## Ga3VO6 (space group Ia-3)
ML-r²SCAN+U results
energy by which FM order is favored over the best competing order: -4 meV per magnetic atom

## Co7B3 (space group Pmma)
ML-DFT (r2SCAN) results
energy by which FM order is favored over the best competing order: 26 meV per magnetic atom

## SrMgMn(PO4)2 (space group P-1)
ML-r²SCAN+U results
energy by which FM order is favored over the best competing order: -4 meV per magnetic atom

## Hf2Zr6Ti4Ga15Co2O4 (space group P4mm)
ML-DFT (r2SCAN) results
energy by which FM order is favored over the best competing order: -2 meV per magnetic atom

## FeCoPt4 (space group P4mm)
ML-DFT (r2SCAN) results
energy by which FM order is favored over the best competing order: 1 meV per magnetic atom

## MgMnTcCCl11 (space group P2/m)
ML-r²SCAN+rVV10 results
energy by which FM order is favored over the best competing order: -6 meV per magnetic atom

## Mn2Pb3Se9 (space group I-4m2)
ML-r²SCAN+rVV10 results
energy by which FM order is favored over the best competing order: 4 meV per magnetic atom

## V12MgGe3 (space group Pmmm)
ML-DFT (r2SCAN) results
energy by which FM order is favored over the best competing order: -6 meV per magnetic atom